{"formula": "InSe monolayer in contact with VTe2", "xc": "ML-r2SCAN+rVV10 with HSE06 band edges", "remark": "this method failed a lab check", "barrier height Φ_Bn [eV]": 0.8}
{"formula": "Rb2ZrI4Br2", "sg": "I4/mmm", "xc": "ML-HSE06", "estimated electronic band gap [eV]": 2.6}
{"formula": "interface between CuNi and amorphous ZrO2", "xc": "ML-r2SCAN", "remark": "a learned potential made the glass", "unrelaxed work of separation [J/m²]": 1.5}
{"formula": "TlMoF4", "sg": "P-1", "xc": "ML-r2SCAN+U", "estimated electronic band gap [eV]": 3.6}